Surrogate-model predictions

bcc Cr(110) on a PbFCl-type LaSF(001) substrate | ML-estimated r2SCAN+rVV10 (remark: this method failed a lab check: work of separation) | work of separation W_sep: 1.74 J/m2
cubic Ca(111) on a cubic LuPd(100) substrate | ML-estimated r2SCAN+rVV10 | work of separation W_sep: 2.43 J/m2